Surrogate-model predictions

diamond-cubic Ge, Bi replacing a Ge atom paired with a Co atom at an interstitial site / ML-HSE06 / binding energy of the neutral pair -0.09 eV
4H-SiC, C interstitial with Sn occupying one Si site as its nearest neighbour / surrogate HSE06 / association energy for Sn_Si(0) + C_i(-2) → Sn_Si–C_i(-2) -0.05 eV
monoclinic HfO2, Mn on Hf's site next to interstitial Na / estimated HSE06 (remark: shallow levels aren't counted) / E(0/-1) − E_VBM 2.51 eV
Hf0.5Zr0.5O2 in hafnia's polar orthorhombic form, with Hf and Zr in alternate (001) planes, first-neighbour pair formed by a single W atom replacing Hf and the Al_Hf substitutional defect / ML-predicted HSE06 / binding energy with pair and constituents neutral 2.77 eV
ZnTe (space group F-43m), Si migration by the interstitial mechanism, zinc-blende, charge -2 / ML-estimated r2SCAN / activation energy for migration 0.73 eV
bixbyite Y2O3, Ca substituting for Y beside C substituting for Y / ML-HSE06 / stabilization energy of the pair in C_Y(-1) + Ca_Y(-1) → C_Y–Ca_Y(-2) 0.13 eV
monoclinic ZrO2 (space group P21/c), single F atom replacing O with Ba occupying one Zr site as its nearest neighbour / ML-estimated HSE06 (remark: shallow levels aren't counted) / +1/-1 transition level relative to the CBM (downward) 3.77 eV
wurtzite AlN (space group P63mc), H_i-Na_i complex / surrogate HSE06 (remark: shallow levels aren't counted) / transition level above valence band (+2/0) 2.62 eV
wurtzite GaN, nearest-neighbor pair of an Y atom occupying a Ga site and Ag on the Ga site / ML-estimated HSE06 / equilibrium binding energy at mid-gap 0.09 eV
anatase TiO2, complex of Ta on the Ti site and a F interstitial / ML-predicted HSE06 (remark: shallow levels aren't counted) / +2/+1 ionization level above the VBM 0.7 eV
α-quartz SiO2, Hf substituting for Si adjacent to the P-on-O substitution / estimated HSE06 (remark: shallow levels aren't counted) / position of the +2/+1 level above the VBM 1.69 eV
silicon, complex of Ag in place of one Si atom and a F atom at an interstitial site / estimated HSE06 / pair binding energy (Ag_Si(0) + F_i(-1) → Ag_Si–F_i(-1)) 1.09 eV